These calculated values have been blurred a little, so none is exact.

The metastable transition level below conduction band (-3/-4) obtained with approximate HSE06 for a Ba dopant on a Hf site paired with a Mg dopant on a Hf site in monoclinic HfO2 is about 3.12 eV.
Entry for a F dopant on an O site paired with a N dopant on an O site in theta-Al2O3 (#12): approximate HSE06 metastable transition level below conduction band (-1/-2) = 0.50 eV.
Turning to a C dopant on a N site paired with an Al-site vacancy in wurtzite AlN (#186) (remark: C_N–v_Al(0) can rearrange into a lower defect; C_N–v_Al can rearrange into a lower defect), the approximate HSE06 metastable transition level below conduction band (+1/0) amounts to 3.45 eV.
[approximate HSE06] The metastable transition level below conduction band (+3/+2) for C on O's site next to F on O's site in bixbyite In2O3 (Ia-3) is 0.27 eV.
Result for O on N's site next to interstitial O in β-Si3N4 (P63/m), approximate HSE06 level, metastable transition level below conduction band (-2/-3): 1.3 eV.
Approximate HSE06 | Sn on a lattice site paired with interstitial H in c-Si | metastable transition level below conduction band (0/-1) | 1.12 eV
Modelling a N dopant on an O site paired with a Si dopant on a Zr site in m-ZrO2 (remark: the host may rearrange around N_O–Si_Zr(+7); N_O–Si_Zr(+7) may not be converged) with approximate HSE06, one finds that the metastable transition level below conduction band (+7/+6) is about 4.3 eV.
The table lists the approximate HSE06 metastable transition level below conduction band (-3/-4) for Al on Hf's site next to Ga on Hf's site in HfZrO4 (Pc, an ordered alloy) (remark: some electrons of Al_Hf–Ga_Hf(-4) may be the host's own; Al_Hf–Ga_Hf(-4) may not be converged) as 0.53 eV.
The predicted metastable transition level below conduction band (-1/-2) for an As dopant on a Si site paired with a P dopant on a Si site in alpha-quartz SiO2 (remark: the host may rearrange around As_Si–P_Si(-2)), using approximate HSE06, is 0.97 eV.
With exchange and correlation described by approximate HSE06, the metastable transition level below conduction band (0/-1) for an Al dopant on a Hf site paired with an Al dopant on a Hf site in hafnium oxide HfO2 (#29) (remark: the host may rearrange around Al_Hf–Al_Hf(0)) is 4.19 eV.
For an Y dopant on a Zr site paired with an O-site vacancy in ZrSiO4 (#141), the metastable transition level below conduction band (0/-1) expected from approximate HSE06 is about 2.85 eV.
